Estimates, from a fitted model

compound | ML-estimated formation enthalpy [eV/at.]
NiGe₆O₁₃ | -1.9
ITm | -1.1
titanium phosphide Ti₃P | -0.9
CeHf₃ intermetallic [P6₃/mmc] | -0.06
dipotassium diselenide (KSe) [P-62m] | -1.1
sodium rubidium fluoride NaRbF₂ | -2.9
Ti0.798Zr0.268Al0.6258Ru0.3082 | -0.52
manganese silicide Mn₂Si | -0.33
Mn₂Co₄I₂O₁₃ | -1.3
Tl₂Ge₃S₉ | -0.39
WSb [P63/mmc] | 0.09
lithium bismuth chloride LiBiCl₂ | -1.3
HfSb₄S₈ | -0.60
yttrium sulfide Y₂S₅ | -1.8
Cl2TeO3 | -0.58
Al₄Pd₃ intermetallic | -0.8
Cs(CuS)₂ [I4/mmm] | -0.70
K2LiInBr6 | -1.6
SmCd₃ intermetallic | -0.35
cesium potassium erbium fluoride Cs₂KErF₆ | -3.6
neodymium aluminum hydride NdAl₃H₁₂ | -0.17
Na6CdS4 | -1.2
Hf6N | -0.65
Si8Se9 | -0.44
DyAl₁₁H₂O₁₉ | -3.3
manganese platinum sulfide Mn₂PtS₆ | -0.63
Li₁₆Si₃O₁₄ | -2.6
Mo₄Sn intermetallic | 0.02
HfAl₀.₁₇Zn₂.₈₃ intermetallic | -0.31
NbAl1.57Cu0.43 | -0.47
NaBrF₆ | -1.4
TlCl3 | -0.8